## (20-1) Cu2Ta23Ge7S8 surface (Cm, monoclinic)
ML-r2SCAN+rVV10 results
γ_surf: 1.69 J m⁻²

## Ga0.25Al0.75P/Al0.75Ga0.25As0.5625P0.4375 heterojunction grown on GaAs(110)
ML-HSE06 with spin–orbit coupling results
remark: this method failed a lab check
ΔEc (Al0.75Ga0.25As0.5625P0.4375 relative to Al0.75Ga0.25P): 0.19 eV

## SrSc3Mn3Po2As4 (R3m)
ML-DFT-r2SCAN results
plasma energy: 1.16 eV

## ZrGe (Cmcm), (010) surface
ML-r2SCAN+rVV10 results
γ_surf: 1.66 J m⁻²

## NbSe2/ML WSSe (Se side down)
ML-r2SCAN+rVV10 with HSE06 band edges results
remark: this method failed a lab check
electron barrier height: 1.97 eV

## KCsAs2O6 (C2/c, monoclinic)
ML-DFT-r2SCAN results
predicted band gap: 4.07 eV

## barium strontium gold antimonide (BaSrAuSb) (P4/nmm, tetragonal), (101) slab
ML-DFT-r2SCAN results
VBM depth below vacuum: 3.14 eV

## Mg-Ga-In compound Mg4Ga2In5 (P2/m, monoclinic)
ML-DFT-r2SCAN results
E_form: -0.07 eV per atom

## Ge7Sn channel with an a-Ti0.7La0.3O1.59N0.18 dielectric
ML-r2SCAN with hybrid band edges results
remark: a learned potential made the glass; this method failed a lab check
electron injection barrier: 1.89 eV

## NaNb0.5Ta0.5O3/Ag0.5K0.5TaO3 heterojunction grown on LSAT(001)
an ML model of a dielectric-dependent hybrid with spin–orbit coupling results
remark: this method failed a lab check
ΔEc (K0.5Ag0.5TaO3 relative to NaTa0.5Nb0.5O3): 0.04 eV

## ruthenium iridium boride (RuIr2B6) (Pmmn, orthorhombic), (130) slab
ML-DFT-r2SCAN results
vacuum work function: 5.16 eV

## V2C/BAs(001) Schottky junction
ML-DFT-r2SCAN results
interfacial energy: 1.71 J m⁻²

## sodium niobium yttrium chloride (Na2Nb6YCl18) (R-3, rhombohedral), (0001) slab, from the bulk band edges
ML-DFT-HSE06 results
VBM depth below vacuum: 5.21 eV

## (011) URbO3F surface (P2_1/m, monoclinic)
ML-DFT-r2SCAN results
γ_surf: 0.32 J m⁻²

## magnesium zinc sulfide (Mg4ZnS5) (I4/m, tetragonal), Vac(Mg), growth conditions most conducive to defect formation
ML-r2SCAN with HSE06 band edges results
remark: further charges may be stable
formation energy with the Fermi level at midgap: 0.37 eV

## Sn3GeSe4 (Pm, monoclinic), I(Se)
ML-DFT-HSE06 results
remark: further charges may be stable
donor level (+/0) above Ev: 0.99 eV

## Bi(0001) on LaInO3(010) (orthorhombic perovskite structure)
ML-r2SCAN+rVV10 with HSE06 band edges results
electron barrier height: 1.57 eV

## KCu2O (Fd-3m), (100) surface
ML-r2SCAN+rVV10 results
vacuum work function: 2.92 eV

## NF3·HF (Cm, monoclinic)
ML-DFT-r2SCAN results
hole effective mass: 13.6 mₑ

## Ag3Sn/GaN(0001) Schottky junction
ML-DFT-r2SCAN results
interfacial energy: 1.35 J m⁻²

## PtTa on amorphous HfO2 with 4.5 O/nm² between them
ML-DFT-r2SCAN results
remark: a learned potential made the glass
work of adhesion Wad for rigid separation: 3.61 J m⁻²

## amorphous Si93Mo7 oxynitride with 43% N
ML-r2SCAN+rVV10 results
remark: a learned potential made the glass
formation energy E_f: -2.00 eV per atom

## β-AlGaO3/β-AlGa0.75In0.25O3 heterojunction grown on β-Ga2O3(−201)
an ML model of a dielectric-dependent hybrid with spin–orbit coupling results
remark: this method failed a lab check
ΔEc (β-AlIn0.25Ga0.75O3 relative to β-AlGaO3): -0.18 eV

## amorphous 26.6B2O3–38SnO2–35.4SiO2 (mol%)
ML-r2SCAN with HSE06's shift results
remark: a learned potential made the glass; this method failed a lab check
predicted Tauc optical gap: 4.30 eV

## Gd2BiO2(101)/Cu2GeSe3(010) interface
ML-r2SCAN+rVV10 with HSE06 band edges results
remark: this method failed a lab check; 4f levels left out
electron barrier height: -0.01 eV

## C14H11NO4 (C2/c, monoclinic)
ML-r2SCAN+rVV10 results
predicted band gap: 2.59 eV

## Ca-Al-Au compound CaAlAu2 (Fm-3m, cubic)
ML-DFT-r2SCAN results
electron-phonon resistivity at 300 K: 28.6 μΩ·cm

## Rh-Zr-In compound Rh3Zr2In3 (P6_3/mcm, hexagonal)
ML-DFT-r2SCAN results
shear modulus: 42.4 GPa

## a-HfO2–Au3Ca interface
ML-DFT-r2SCAN results
remark: a learned potential made the glass
work of adhesion Wad for rigid separation: 1.87 J m⁻²

## Zn4P6N12O (I-43m, cubic)
ML-DFT-r2SCAN results
static k value: 8.2

## K-Ba-Tl compound K8Ba3Tl13 (R-3m, rhombohedral)
ML-DFT-r2SCAN results
E_form: -0.30 eV per atom

## AgTaO3/LaSc0.5Al0.5O3 heterojunction grown on SrTiO3(001)
an ML model of a dielectric-dependent hybrid with spin–orbit coupling results
remark: this method failed a lab check
ΔEc (LaAl0.5Sc0.5O3 relative to AgTaO3): 2.45 eV